# Machine-learning estimates (not simulated directly)

| formula | symmetry | functional | remark | result |
|---|---|---|---|---|
| (10-1)-oriented Ti3NbMn surface | C2/m, #12 | ML-r2SCAN meta-GGA | - | specific surface energy 2.08 J m-2 |
| amorphous Ge17P28Se33S22 | - | ML-r2SCAN+rVV10 | a learned potential made the glass | energy of formation -0.12 eV per atom |